Estimated by a model fitted to DFT

Formula	Method	Remark	Result
Os(0001) on LaScO3(001) (orthorhombic perovskite structure)	surrogate r2SCAN+rVV10	this method failed a lab check: a work of adhesion's change between two substrates	ideal work of separation (W_sep) 1.6 J m-2
Hf3Si2(111) (P4/mbm) deposited on RuSi(110) (P2_13)	surrogate r2SCAN+rVV10	this method failed a lab check: work of separation	separation work 4 J m-2
Ti2O(10-10) (P-3m1) deposited on SnO2(101) (P4_2/mnm)	surrogate r2SCAN+rVV10	this method failed a lab check: work of separation	separation work 6.5 J m-2
LaSn3(110) (Pm-3m) deposited on Ag2O(110) (Pn-3m)	surrogate r2SCAN+rVV10	this method failed a lab check: work of separation	separation work 3.3 J m-2
Cmcm TaB(001) on I41/amd Mo2N(100)	surrogate r2SCAN+rVV10	-	separation work 4.2 J m-2
BeTe(110) (F-43m) deposited on AlF3(10-14) (R-3c)	surrogate r2SCAN+rVV10	-	separation work 0.8 J m-2
P6/mmm YCu5(10-10) on P63mc ZnO(0001)B	surrogate r2SCAN+rVV10	this method failed a lab check: work of separation	separation work 2.9 J m-2
YSi(001) (Cmcm) deposited on CdS(10-10) (P6_3mc)	surrogate r2SCAN+rVV10	this method failed a lab check: work of separation	separation work 1.2 J m-2
PdSi(101) (Pnma) deposited on Ti6O(0001) (P-31c)	surrogate r2SCAN+rVV10	-	separation work 4 J m-2
Ir(001)/MgF2(100) interface	surrogate r2SCAN+rVV10	this method failed a lab check: a work of adhesion's change between two substrates	ideal work of separation (W_sep) 0.5 J m-2
IrO2(110) (P4_2/mnm) deposited on YSi2(10-10) (P6/mmm)	surrogate r2SCAN+rVV10	-	separation work 3.4 J m-2
WSi2(101) (I4/mmm) deposited on BaTiO3(100) (P4mm)	surrogate r2SCAN+rVV10	this method failed a lab check: work of separation	separation work 1.8 J m-2